Calculated results with some random noise added

At the approximate r²SCAN level, Laᵢ diffusion in bulk 2H-WS₂ (P6₃/mmc) (+3 charge state) (remark: r2SCAN's barrier changed by -0.44 eV from the smaller supercell to the larger, so it may not be converged in the cell's size) shows an energy barrier for migration within the (0 0 1) plane of 2.15 eV. At the approximate r²SCAN level, V_Rh-mediated Pd_Rh diffusion in fcc Rh (Fm3̄m) shows a migration barrier in all three dimensions of 2.09 eV. At the approximate HSE level, V_Al-mediated Ca_Al diffusion in corundum Al₂O₃ (R3̄c) (-4 charge state) (remark: 2 of the search's elastic bands or relaxations gave no result, which could hide a lower path; The guest and the vacancy have formal charges of one sign, so they may repel, and be kept together only by the definition) shows an energy barrier for migration within the (0 0 1) plane of 3 eV. According to approximate r²SCAN, Cᵢ diffusion in α-quartz SiO₂ (P3₂21) (neutral) (remark: The r2SCAN search in 72 sites also met a path whose top is at only about 2.5 eV; The lowest form's or the saddle's largest moves, in the smaller cell and then in HSE06, add up to over 0.8 Å, so HSE06's value is less sure) has a migration barrier in all three dimensions of 3.64 eV. At the approximate HSE level, Clᵢ diffusion in β-Ga₂O₃ (C2/m) (+1 charge state) shows an E_m along [0 1 0] of 0.37 eV. At the approximate r²SCAN level, V_Ti-mediated Mg_Ti diffusion in hcp Ti (P6₃/mmc) shows an energy barrier for migration within the (0 0 1) plane of 0.5 eV. According to approximate r²SCAN, Brᵢ diffusion in zincblende ZnTe (F4̄3m) (-1 charge state) has a migration barrier in all three dimensions of 1.17 eV. According to approximate r²SCAN, Oᵢ diffusion in zincblende BAs (F4̄3m) (neutral) has a migration barrier in all three dimensions of 2.56 eV. According to approximate HSE, Arᵢ diffusion in orthorhombic YF₃ (Pnma) (neutral) (remark: In r2SCAN another form that isn't compact lies up to 0.2 eV below the one that the barrier counts from) has an E_m along [0 1 0] of 0.45 eV. According to approximate r²SCAN, V_Ti-mediated Sn_Ti diffusion in anatase TiO₂ (I4₁/amd) (-4 charge state) (remark: The r2SCAN search in 96 sites also met a path whose top is at only about 2.1 eV) has a migration barrier in all three dimensions of 2.1 eV. According to approximate r²SCAN, Heᵢ diffusion in zincblende CdTe (F4̄3m) (neutral) has a migration barrier in all three dimensions of 0.24 eV. At the approximate r²SCAN level, F migration by the interstitial mechanism in Si (Fd-3m) (diamond-cubic, charge -1) shows a migration barrier in all three dimensions of 0.34 eV. At the approximate r²SCAN level, Zn migration by the interstitial mechanism in Y3Al5O12 (Ia-3d) (garnet, charge +2) shows a migration barrier in all three dimensions of 0.65 eV. At the approximate r²SCAN level, Pdᵢ diffusion in ordered zincblende InGaAs₂ (P4̄m2) (neutral) shows an energy barrier for migration within the (0 0 1) plane of 0.08 eV. According to approximate r²SCAN, Nᵢ diffusion in fcc Ir (Fm3̄m) has a migration barrier in all three dimensions of 1.95 eV. At the approximate r²SCAN level, Au migration by the vacancy mechanism in Ag (Fm-3m) (fcc, on Ag's site, paired with a vacancy of Ag) shows a migration barrier in all three dimensions of 0.76 eV.